ML-DFT (r2SCAN) gives La3YZr4O14 [R-3] a m_e* of 2.00 m_0.